Compound  Space group  Theory  Estimated band-gap energy [eV]
SrPdGa  Ima2  ML-r2SCAN meta-GGA  0.00